According to ML-r2SCAN, orthorhombic TmTi₂ (Immm) has a B0 of 73 GPa.

At the ML-r2SCAN level, cubic Mn₂NiTe₃ (Fm3̄m) shows a B0 of 60 GPa.